These calculated values have been blurred a little, so none is exact

[approximate HSE] baddeleyite-type hafnia, hydrogen-titanium pair (H_{i}–Ti_{Hf}): association energy (> 0 is attractive) for (Ti_{Hf}–H_{i})[+] formed from Ti_{Hf}[0] + H_{i}[+] = -0.01 eV